Calculated results with some random noise added

When the complex formed by tantalum substituting for hafnium and lanthanum substituting for hafnium in HfO2 (space group Pca21, no. 29) is calculated with approximate hybrid DFT (HSE06), the complex binding energy (La_Hf′ + Ta_Hf× -> (La_Hf–Ta_Hf)′, positive means attraction) is 0.18 eV.